| Compound | Space group | System | Functional | Remark | Result |
|---|---|---|---|---|---|
| Nb2TcB2 | P4/mbm | - | ML-r2SCAN | - | predicted band gap 0.00 eV |
| (310)-oriented Zn<sub>2</sub>Nb<sub>3</sub> surface | P4/mbm, tetragonal | - | ML-r2SCAN | - | surface energy 2.26 J/m2 |
| InTl<sub>4</sub>SbCl<sub>12</sub> | P4/mmm, tetragonal | - | ML-HSE06 | - | predicted band gap 2.01 eV |
| film of NiSi<sub>2</sub> on diamond(110) | - | - | ML-r2SCAN | - | interface energy 3.53 J/m² |
| C<sub>3</sub>H<sub>8</sub>Bi<sub>4</sub>O<sub>2</sub> | P2<sub>1</sub>/c, monoclinic | - | ML-r2SCAN+rVV10 | - | mean electron effective mass 0.47 m_e |
| BaThAs2 | I-42d | Ba on Th's site | ML-r2SCAN with HSE06 band edges | further charges may be stable | transition level above valence band (0/-1) 0.04 eV |
| Mn<sub>2</sub>Au(001) contact on cubic LaAlO<sub>3</sub>(110) | - | - | ML-r2SCAN+rVV10 with HSE06 band edges | this method failed a lab check | electron barrier 0.76 eV |
| SrNb2CN2 | P63/mmc | (10-12) surface | ML-r2SCAN | - | work function 2.78 eV |
| (103)-oriented SnBeCs<sub>2</sub>Te<sub>4</sub> surface | Fddd, orthorhombic | - | ML-r2SCAN+rVV10 | - | ionization energy 4.48 eV |
| (110)-oriented zinc peroxide surface | Pa-3, cubic | - | ML-r2SCAN | - | ionization energy 5.55 eV |
| GaYK<sub>2</sub>Cl<sub>6</sub> | R3, rhombohedral | - | ML-r2SCAN+rVV10 | - | mean electron effective mass 2.02 m_e |
| a-Ge<sub>36</sub>Si<sub>26</sub>Sb<sub>23</sub>Te<sub>15</sub> | - | - | ML-r2SCAN+rVV10 | a learned potential made the glass | formation energy 0.15 eV/atom |
| Al<sub>2</sub>Ge<sub>3</sub>S<sub>9</sub> | P-62m, hexagonal | - | ML-HSE06+D3 | without LO-TO splitting | highest zone-center phonon frequency 523 cm-1 |
| monolayer MoSe2 on VTe2 | - | - | ML-r2SCAN+rVV10 with HSE06 band edges | this method failed a lab check | electron barrier 1.03 eV |
| interface of In<sub>0.5</sub>Al<sub>0.5</sub>As<sub>0.9375</sub>P<sub>0.0625</sub> with Hg<sub>0.5625</sub>Cd<sub>0.4375</sub>S, pseudomorphic on InP(001) | - | - | ML-HSE06 with spin–orbit coupling | this method failed a lab check | electron barrier from the first layer into the second -1.01 eV |
| a-Ba<sub>0.48</sub>Si<sub>0.34</sub>Ti<sub>0.12</sub>B<sub>0.06</sub>O<sub>0.5</sub>N<sub>0.66</sub> | - | - | ML-r2SCAN with HSE06's shift | a learned potential made the glass; this method failed a lab check | predicted Tauc gap 3.22 eV |
| film of MoIr<sub>3</sub> on GaAs(110) | - | - | ML-r2SCAN with HSE06 band edges | this method failed a lab check | electron barrier 0.44 eV |
| copper(II) tantalate | P2<sub>1</sub>/c, monoclinic | neutral Cu monovacancy (VCu), Cu-rich conditions | ML-r2SCAN | - | formation energy 3.32 eV |
| zinc thiogallate | I-42d, tetragonal | - | ML-r2SCAN | without LO-TO splitting | highest zone-center phonon frequency 377 cm-1 |
| Al<sub>3</sub>Sc(111)/rutile-structured MgF<sub>2</sub>(101) interface | - | - | ML-r2SCAN+rVV10 | this method failed a lab check | work of separation 0.55 J/m² |
| ScFe4Ga | F-43m | (110) surface | ML-r2SCAN | - | work function 3.86 eV |
| WS<sub>2</sub>(0001)/WC(11-20) | - | - | ML-r2SCAN+rVV10 | this method failed a lab check | work of separation 0.94 J/m² |
| Al<sub>2</sub>Zn<sub>2</sub>Cu<sub>3</sub> | R-3m, rhombohedral | - | ML-r2SCAN | - | predicted band gap 0.00 eV |
| Al(111)/scheelite-structured PbWO<sub>4</sub>(001) interface | - | - | ML-r2SCAN+rVV10 | this method failed a lab check | work of separation 0.69 J/m² |